Approximate values from a learned model

Compound, Space group, Case, Method, Remark, Result
Ca2BN2F, Pnma, -, ML-DFT (r2SCAN), without LO-TO splitting, highest Γ-point phonon frequency 1769 cm⁻¹
Mg₂Bi₆Te₃Rh₃, Cmcm, "Rh/Bi site exchange, charge: 0", ML-DFT (r2SCAN), -, antisite pair formation energy (nearby sites) 2.68 eV
C₆H₈BrN, Pnma, temperature: 300, ML-DFT (r2SCAN), -, "average lattice thermal conductivity κL at 300 K without isotope scattering (Boltzmann transport equation, r2SCAN) 1.20 W/(m·K)"
LaIr₂Si, Cmcm, -, ML-DFT (r2SCAN), -, plasma energy 3.11 eV
Mg (101̄0) contact to single-layer GaTe, -, -, ML-r2SCAN+rVV10, -, unrelaxed work of separation W_sep 0.32 J m⁻²
Ga₄GeAs₃, P4̄3m, -, ML-DFT (r2SCAN), -, plasma energy 3.70 eV
Y₂In₅, Pm3̄, -, ML-DFT (r2SCAN), -, electron-phonon resistivity at 300 K 26.6 μΩ cm
CeAu₄Si₃(111) surface, P4/mmm, -, ML-RPBE, -, E_ads(H) from RPBE -0.05 eV
Rb₂PtF₆, P3̄m1, -, ML-hybrid DFT (HSE06), -, ion-clamped dielectric constant 2.32
CaWO4, I41/a, "Ca migration by the vacancy mechanism, charge: 2, path: the easiest", ML-HSE06 on a learned potential's paths, -, migration barrier Em 1.84 eV
In₂AsP (001) covered by Pt₂Te₃, -, -, ML-DFT (r2SCAN), -, interface energy per unit area 0.57 J m⁻²
Ca₂Mg₂Al₃Ag₃, I4̄m2, -, ML-DFT (r2SCAN), -, electron-phonon resistivity at 300 K 14.4 μΩ cm
Y₂Cu₂Mg, Immm, -, ML-DFT-PBEsol, -, predicted E_gap 0.00 eV
amorphous Ta0.9In0.1O2.4 on GaAs, -, -, ML-r2SCAN with hybrid band edges, a learned potential made the glass; this method failed a lab check, conduction band discontinuity ΔEc (positive if higher in the insulator) 1.11 eV
a-Hf₀.₉₁W₀.₀₉O₂.₀₉, -, -, ML-r2SCAN+rVV10, a learned potential made the glass, mass density 9.05 g cm⁻³
RuSiI, P3̄m1, -, ML-r2SCAN+rVV10, -, predicted E_gap 0.15 eV
Pb₃Mo on top of amorphous HfSiO₄, -, -, ML-DFT (r2SCAN), a learned potential made the glass; this method failed a lab check, effective work function 4.23 eV
AgAlBr₄, P4̄2c, Co_Al, ML-DD-RSH-CAM, further charges may be stable, ε(+/0) − Ev 0.66 eV
Mg₂SnAs₂, P3̄m1, "Snᵢ migration, ion charge: 3, path: the easiest", ML-HSE06 on a learned potential's paths, -, migration barrier Em 0.41 eV
C₁₃H₁₅N₃O₂, P2₁/m, -, ML-r2SCAN+rVV10, -, conduction-band effective mass 5.6 m₀
Al0.9375Ga0.0625P/Al0.3125Ga0.6875P on GaAs0.625P0.375(001), -, -, ML-HSE06 + SOC, this method failed a lab check, valence band discontinuity ΔEv (positive if higher in the first layer) -0.39 eV
Cr₄Pt₂O, I4/mmm, -, ML-DFT (r2SCAN), -, plasma energy 2.72 eV
ZrSe2IBr, R-3m, (01-15) surface, ML-r2SCAN+D4, -, surface energy per unit area 0.18 J m⁻²
Li₄GdSbO₆(001) surface, C2, from the bulk band edges, ML-hybrid DFT (HSE06), -, ionization potential (IP) 5.83 eV
R-3m Bi(0001) on Pm-3m NdCd(110), -, -, ML-r2SCAN+rVV10, this method failed a lab check, work of interfacial separation 1.28 J m⁻²
Sc₆Mo₂WO₁₈, C2/c, -, ML-PBEsol+U, -, low-frequency dielectric constant 41.9
Ca5EuMn2N6, Pm, (001) surface, an ML model of the study of adsorption in HSE06+D4 (starting from r2SCAN's structures), -, ΔE_ads of Cl (HSE06-D4) -2.90 eV
Ir₄C₃H(011̄8) surface, R3̄m, -, ML-DFT (r2SCAN), -, work function 5.17 eV
IrS₆I₃, R3̄c, T = 300 K, ML-r2SCAN+rVV10, -, phonon thermal conductivity of the isotopically pure crystal 1.31 W/(m·K)
MgTa₂N₄, P4₁22, "Mgᵢ migration, ion charge: 3, path: the easiest", ML-r2SCAN on a learned potential's paths, -, migration barrier Em 0.62 eV
"amorphous hafnium scandium oxynitride (Sc/(Hf+Sc) = 0.28, N/(N+O) = 0.23)", -, -, ML-r2SCAN+rVV10, a learned potential made the glass, mass density 8.33 g cm⁻³
SrLaIn, P6₃/mmc, -, ML-DFT (r2SCAN), -, predicted E_gap 0.00 eV